At the ML model of a dielectric-dependent hybrid+SOC level, β-AlGaO3/β-In0.25Ga1.75O3 on β-In0.25Ga1.75O3(010) (remark: this method failed a lab check) shows a conduction band lineup (second layer measured from the first layer) of -1.21 eV.
According to ML-HSE06+SOC, In0.6875Al0.3125P/Zn0.875Cd0.125S0.3125Se0.6875 on GaAs(110) (remark: this method failed a lab check) has a valence band lineup (first layer measured from the second layer) of 0.57 eV.
At the ML-r2SCAN meta-GGA level, non-crystalline KTiSiOx (K:Ti:Si = 35:34:31) (remark: a learned potential made the glass) shows a static relative permittivity εr of 9.4.
According to ML-r2SCAN meta-GGA, monoclinic lithium dysprosium tetraphosphate (LiDyP4O12) (C2/c) has a G-modulus of 40.5 GPa.
According to ML-HSE06 hybrid DFT, the (221) surface of RbFeRu2O8 (C2/m) (from the bulk band edges) has an ionisation energy of 6.93 eV.
At the ML-r2SCAN meta-GGA level, monoclinic SrMg11Pt (C2/m) shows an E_form of -0.19 eV atom⁻¹.
According to ML-r²SCAN+U+rVV10, monoclinic V3SIBr6 (Cm) (remark: without LO-TO splitting) has a top zone-centre optical mode of 370 1/cm.
At the ML-HSE06 with spin-orbit coupling where it matters, over all directions level, LiAl7P4WN6O15 (I-4m2) (carriers: electrons) shows an average electron effective mass of 3.6 mₑ.
According to ML-r²SCAN with HSE06 band edges, a P dopant on a S site in monoclinic hexaindium heptasulfide (In6S7) (P21/m) (in the growth that favours it most) (remark: further charges may be stable) has a defect formation enthalpy with the Fermi energy at midgap of 0.56 eV.
At the ML model of a learned potential level, non-crystalline Si-Y-Al-O-N (cation ratio Si:Y:Al = 67:27:6, N/(N+O) = 0.35) shows a dens. of 3.45 g cm⁻³.
According to ML-r²SCAN+rVV10 with HSE06 band edges, a rhombohedral KYS2(0001)/rhombohedral RbLuS2(0001) stack has a valence band lineup (film measured from the substrate) of -0.15 eV.
At the ML-r2SCAN meta-GGA level, a neutral Ga-site vacancy in monoclinic GaAl2P3 (Cc) (Ga-rich) shows a formation energy of 4.99 eV.
At the ML-r2SCAN meta-GGA level, tetragonal CaNi2Sb2(101) (I4/mmm) shows a specific surface energy of 0.71 J/m2.
At the ML-r2SCAN meta-GGA level, Nb2RuB2 (Pnnm) shows a plasma frequency of 3.37 eV.
According to ML-r²SCANh, hexagonal KTaO2 (P63/mmc) has a static dielectric constant of 10.5.
At the ML-r²SCAN+rVV10 level, monoclinic HgSbP (C2) shows a predicted band gap of 0.00 eV.